Neural-network predictions for real and hypothetical materials:

ML-r2SCAN+rVV10 predicts that amorphous Si–N–H (38 at.% Si, 28 at.% N and 34 at.% H, density 3.256 g/cm³) (remark: a learned potential made the glass) has a ΔE$_{form}$ of -0.30 eV atom⁻¹.
ML-r2SCAN+rVV10 gives amorphous Ge$_{0.72}$Si$_{0.12}$Sr$_{0.11}$Ba$_{0.05}$O$_{1.84}$ (remark: a learned potential made the glass) a ΔE$_{form}$ of -2.10 eV atom⁻¹.
ML-DFT (r2SCAN) predicts that amorphous Ca$_{39}$Cu$_{34}$Zr$_{27}$ (remark: a learned potential made the glass) has a ΔE$_{form}$ of 0.09 eV atom⁻¹.
ML-DFT (r2SCAN) gives amorphous Ti41Ca25La23Si11 (remark: a learned potential made the glass) a ΔE$_{form}$ of 0.09 eV atom⁻¹.
ML-r2SCAN+rVV10 predicts that amorphous Sn44Zn35In16Zr5 oxide (remark: a learned potential made the glass) has a ΔE$_{form}$ of -1.82 eV atom⁻¹.
ML-r2SCAN+rVV10 predicts that amorphous C$_{0.91}$Si$_{0.05}$N$_{0.04}$ (density 3.523 g/cm³) (remark: a learned potential made the glass) has a ΔE$_{form}$ of 0.55 eV atom⁻¹.
ML-r2SCAN+rVV10 gives amorphous Fe$_7$N$_8$O$_3$Si$_{82}$ (density 1.472 g/cm³) (remark: a learned potential made the glass) a ΔE$_{form}$ of 0.15 eV atom⁻¹.
ML-r2SCAN+rVV10 predicts that amorphous Si–C–H (29 at.% Si, 58 at.% C and 13 at.% H, density 2.285 g/cm³) (remark: a learned potential made the glass) has a ΔE$_{form}$ of 0.36 eV atom⁻¹.